Surrogate-model predictions

crystal & functional & remark & result \\
\hline
orthorhombic InVO$_4$ (010)/hexagonal MoSe$_2$ (0001) interface & ML-predicted r²SCAN+rVV10 & - & work of interfacial separation 0.4 J m-2 \\
CuZn (110)–MoSi-terminated Mo$_3$Si (001) interface & ML-predicted r²SCAN+rVV10 & this method has passed no lab check, and failed one on pairs that react & work of separation (WoS) 3.2 J m-2 \\
α-Ti$_3$SiC$_2$ (0001)/AlB2-type YbSi$_2$ (10$\bar{1}$1) interface & ML-predicted r²SCAN+rVV10 & - & work of interfacial separation 3.4 J m-2 \\
cubic Yb (111)/hexagonal Zr (10$\bar{1}$1) interface & ML-predicted r²SCAN+rVV10 & - & work of interfacial separation 2.1 J m-2 \\
orthorhombic W$_2$C (010)/hexagonal CrSb (10$\bar{1}$0) interface & ML-predicted r²SCAN+rVV10 & - & work of interfacial separation 3 J m-2 \\
P-4m2 InGaAs2(100) [zincblende (110)] on I-42d AgAlS2(101) & ML-predicted r²SCAN+rVV10 & - & work of interfacial separation 0.8 J m-2 \\
Fm-3m ScSb(100) on Fm-3m TbAs(100) & ML-predicted r²SCAN+rVV10 & - & work of interfacial separation 1.4 J m-2 \\
body-centered tetragonal In (001)/pyrochlore Bi$_2$Ir$_2$O$_7$ (100) interface & ML-predicted r²SCAN+rVV10 & - & work of interfacial separation 2.1 J m-2 \\